| formula | symmetry | method | conduction-band spin-splitting constant α [eV Å] |
|---|---|---|---|
| Gd2SF4 | I4cm, No. 108 | ML-r2SCAN+SOC | 0.0839 |
| RbBa8GeAs5Br4 | I-4 | ML-r2SCAN+SOC | 0.0722 |
| K4CoIO6 | C2/m, No. 12 | ML-r2SCAN+SOC | 0.0000 |
| PaSiO4Cl | C2/m, No. 12 | ML-r2SCAN+SOC | 0.0000 |
| Lu14MgSe22 | R-3m, No. 166 | ML-r2SCAN+SOC | 0.0000 |
| Tc2Sn3TeMo4Se9 | P-1, No. 2 | ML-r2SCAN+SOC | 0.0000 |
| In2MoO6 | P1, No. 1 | ML-r2SCAN+SOC | 0.0925 |
| C11H15N3O3Se | P-1, No. 2 | ML-r2SCAN+SOC | 0.0000 |